Within ML-DFT (r2SCAN), hexagonal Ce<sub>5</sub>Bi<sub>15</sub>Te<sub>12</sub> (P6<sub>3</sub>/mcm, hexagonal) is found to have a largest site-resolved magnetic moment of 1.10 μ_B. Within ML-r2SCAN+U, orthorhombic Y<sub>2</sub>NiTiO<sub>6</sub> (Pna2<sub>1</sub>, orthorhombic) is found to have a largest site-resolved magnetic moment of 1.68 μ_B. Within ML-DFT (r2SCAN), rhombohedral Tb<sub>15</sub>V<sub>16</sub>Ni<sub>17</sub> (R-3m, rhombohedral) (remark: 4f moments left out) is found to have a largest site-resolved magnetic moment of 1.37 μ_B. Within ML-r2SCAN+U, tetragonal KCo<sub>2</sub>O<sub>4</sub> (I4<sub>1</sub>/amd, tetragonal) is found to have a largest site-resolved magnetic moment of 0.88 μ_B. Within ML-DFT (r2SCAN), Au5Cu7 (P-3m1) is found to have a largest site-resolved magnetic moment of 0.225 μ_B. hexagonal Mn<sub>5</sub>Te<sub>3</sub> (P6<sub>3</sub>/mcm, hexagonal) was studied in ML-DFT (r2SCAN), where its largest site-resolved magnetic moment equals 4.3 μ_B. tetragonal CsGdTiO<sub>4</sub> (P-42<sub>1</sub>m, tetragonal) was studied in ML-DFT (r2SCAN), where its largest site-resolved magnetic moment equals 6.9 μ_B. Within ML-hybrid DFT (HSE06), rhombohedral CrCO<sub>3</sub> (R-3c, rhombohedral) is found to have a largest site-resolved magnetic moment of 2.99 μ_B.